Output of a DFT surrogate for known or invented materials

ML-r2SCAN with HSE06 band edges run on ullmannite-type IrBiSe, As on the Se site (remark: further charges may be stable) finished: acceptor ionization energy (0/-) = 0.0 eV